Estimated by a model fitted to DFT

- ReO3-type UO$_{3}$(110)/tetragonal AcOBr(001) interface: surrogate r²SCAN+rVV10 work of separation 0.9 J m⁻²
- FeB-type TiB(101)/rhombohedral KLuS$_{2}$(10$\bar{1}$1) interface: surrogate r²SCAN+rVV10 (remark: this method failed a lab check: work of separation) work of separation 1.53 J m⁻²
- Ir(111) coating on YVO$_{4}$(110): surrogate r²SCAN+rVV10 (remark: this method failed a lab check: a work of adhesion's change between two substrates) work of separation 0.97 J m⁻²
- cubic LaRh$_{2}$(100)/cubic GaAs(110) interface: surrogate r²SCAN+rVV10 (remark: this method failed a lab check: work of separation) work of separation 2.1 J m⁻²
- CrSi2-type NbGe$_{2}$(0001)/trigonal GeO$_{2}$(10$\bar{1}$0) interface: surrogate r²SCAN+rVV10 (remark: this method failed a lab check: work of separation) work of separation 2.53 J m⁻²
- hexagonal Nb$_{2}$GaC(0001)/cubic LaN(100) interface: surrogate r²SCAN+rVV10 (remark: this method failed a lab check: work of separation) work of separation 2.43 J m⁻²
- cubic SrO(100)/tetragonal HgCdTe$_{2}$(112) [zincblende (110)] interface: surrogate r²SCAN+rVV10 work of separation 0.38 J m⁻²
- CrSi2-type TaGe$_{2}$(0001)/SiO$_{2}$(101) (P4$_{1}$2$_{1}$2) interface: surrogate r²SCAN+rVV10 (remark: this method failed a lab check: work of separation) work of separation 2.59 J m⁻²
- I-42m Cu2CdSnTe4(001) on Fm-3m CaTe(100): surrogate r²SCAN+rVV10 work of separation 0.61 J m⁻²
- MAX-phase Zr$_{2}$InN(10$\bar{1}$0)/hexagonal Mg(10$\bar{1}$1) interface: surrogate r²SCAN+rVV10 work of separation 1.3 J m⁻²
- Cmcm Pd3S(111) on R-3m Ca2AsI(0001): surrogate r²SCAN+rVV10 (remark: this method failed a lab check: work of separation) work of separation 0.81 J m⁻²
- orthorhombic SrN$_{6}$(011)/NaCl-type LiI(100) interface: surrogate r²SCAN+rVV10 work of separation 0.35 J m⁻²
- cubic Ta$_{3}$Al$_{2}$C(110)/cubic Rb$_{2}$PbCl$_{6}$(110) interface: surrogate r²SCAN+rVV10 (remark: this method failed a lab check: work of separation) work of separation 1.99 J m⁻²
- I4/mmm Pt2Si(112) on P4mm BaTiO3(100): surrogate r²SCAN+rVV10 (remark: this method failed a lab check: work of separation) work of separation 1.31 J m⁻²
- rhombohedral Ga$_{2}$O$_{3}$(01$\bar{1}$2)/orthorhombic LaBO$_{3}$(100) interface: surrogate r²SCAN+rVV10 work of separation 1.44 J m⁻²
- P-6m2 NbN(10-11) on Pm-3m YMg(110): surrogate r²SCAN+rVV10 work of separation 2.78 J m⁻²
- I4/mmm ZrH2(101) on Fm-3m Au(100): surrogate r²SCAN+rVV10 work of separation 2.7 J m⁻²
- tetragonal AgInS$_{2}$(101)/half-Heusler NbFeSb(110) interface: surrogate r²SCAN+rVV10 work of separation 1.77 J m⁻²
- face-centered cubic Pt(100)/hexagonal Hf(0001) interface: surrogate r²SCAN+rVV10 work of separation 6.99 J m⁻²
- hexagonal Pr(0001)/hexagonal MnTe(10$\bar{1}$2) interface: surrogate r²SCAN+rVV10 (remark: this method failed a lab check: work of separation) work of separation 1.51 J m⁻²
- Imma BaAg2(011) on P42/mnm TaO2(100): surrogate r²SCAN+rVV10 work of separation 1.1 J m⁻²
- P-3m1 Ag2BaS2(10-11) on I4/mmm Ba2ZrO4(001): surrogate r²SCAN+rVV10 work of separation 0.84 J m⁻²
- tetragonal Ni$_{2}$B(110)/trigonal CaO$_{2}$H$_{2}$(0001) interface: surrogate r²SCAN+rVV10 (remark: this method failed a lab check: work of separation) work of separation 0.64 J m⁻²
- Pm-3m YbIn(111) on P-6m2 LiPd(0001): surrogate r²SCAN+rVV10 work of separation 2.54 J m⁻²
- R-3m Bi(0001) on C2/c CaGa4O7(20-1): surrogate r²SCAN+rVV10 (remark: this method failed a lab check: work of separation) work of separation 0.52 J m⁻²
- I41md TaP(001) on P63/mmc Ti2InN(10-10): surrogate r²SCAN+rVV10 work of separation 2.62 J m⁻²
- B1 TbTe(100)/CrB-type TaB(001) interface: surrogate r²SCAN+rVV10 work of separation 2.02 J m⁻²
- cubic NbO(110)/orthorhombic PrScO$_{3}$(001) interface: surrogate r²SCAN+rVV10 (remark: this method failed a lab check: work of separation) work of separation 2.22 J m⁻²
- monoclinic CuAl(10$\bar{1}$)/cubic Ir(111) interface: surrogate r²SCAN+rVV10 work of separation 4.57 J m⁻²
- hexagonal Hf$_{2}$S(10$\bar{1}$2)/hexagonal YB$_{2}$(10$\bar{1}$1) interface: surrogate r²SCAN+rVV10 work of separation 2.72 J m⁻²
- Fm-3m Ir(111) on P6222 NbSi2(10-11): surrogate r²SCAN+rVV10 work of separation 4.8 J m⁻²
- D0a Cu$_{3}$Al(100)/chalcopyrite MgGeP$_{2}$(101) interface: surrogate r²SCAN+rVV10 (remark: this method failed a lab check: work of separation) work of separation 1.5 J m⁻²